Estimates for ideal, clean interfaces

TiGe2(010) (Fddd) on a TaN(10-10) (P-6m2) substrate by estimated r²SCAN+rVV10 => work of separation 1.39 J/m²
P63/mcm Hf5Si3(10-10) on P4mm BaTiO3(110) by estimated r²SCAN+rVV10 (remark: this method failed a lab check: work of separation) => work of separation 2.6 J/m²